Properties predicted by machine learning for materials that may not exist

[ML-r²SCAN] ScMoGaGe3(001) slab [C2]: surface energy γ = 1.36 J/m^2
[an ML model of the study of adsorption in HSE06+D4 (starting from r²SCAN+rVV10's structures)] PSH(10-1) slab [P21/c]: adsorption energy E_ads of CO calculated using HSE06 with the D4 dispersion correction = -0.17 eV